# Learned estimates of DFT results for known or invented materials (not calculations)

With ML-r2SCAN+rVV10, we obtain for amorphous 68.6SiO2·16.3Ta2O5·15.1WO3 (remark: a learned potential made the glass) a material density of 4.23 g/cc.
With ML-r2SCAN+rVV10, we obtain for amorphous Ge34Si16Sb10Se40 (remark: a learned potential made the glass) a material density of 4.45 g/cc.
With ML-r2SCAN+rVV10, we obtain for amorphous 61.3SiO2·15.6K2O·23.1HfO2 (remark: a learned potential made the glass) a material density of 3.57 g/cc.
With ML-r2SCAN+rVV10, we obtain for amorphous Si82B12Mo6 oxynitride with 56% N (remark: a learned potential made the glass) a material density of 2.90 g/cc.
With ML-r2SCAN+rVV10, we obtain for amorphous 40.8La2O3·28.2SiO2·19.7HfO2·11.3ZrO2 (remark: a learned potential made the glass) a material density of 6.02 g/cc.
With ML-r2SCAN+rVV10, we obtain for amorphous 58.7Ta2O5·34.7TiO2·6.6Nb2O5 (remark: a learned potential made the glass) a material density of 6.67 g/cc.
With ML-r²SCAN, we obtain for a-Fe23B25P14N38 (remark: a learned potential made the glass) a material density of 4.02 g/cc.
Calculations on amorphous La73Zr27 oxide with ML-r2SCAN+rVV10 (remark: a learned potential made the glass) yield a material density of 6.04 g/cc.
Calculations on amorphous 89.1PbO·3.6P2O5·7.3SiO2 with ML-r2SCAN+rVV10 (remark: a learned potential made the glass) yield a material density of 7.61 g/cc.
With ML-r2SCAN+rVV10, we obtain for a-Sb23Te15Se36S26 (remark: a learned potential made the glass) a material density of 4.65 g/cc.
With ML-r2SCAN+rVV10, we obtain for amorphous 67HfO2·33MgO (remark: a learned potential made the glass) a material density of 7.99 g/cc.
With ML-r2SCAN+rVV10, we obtain for amorphous 60ZnO·17.6Al2O3·22.4HfO2 (remark: a learned potential made the glass) a material density of 5.80 g/cc.